Estimates from a network trained on simulations for materials that may not exist (not calculations).

[ML-r²SCAN] orthorhombic Al₂Rh₃Si₅ (Ibam), (021)-oriented surface: surface formation energy = 1.36 J/m2
[ML-r²SCAN] monoclinic C₇H₇NS₅ (P2₁/c), (010)-oriented surface: surface formation energy = 0.07 J/m2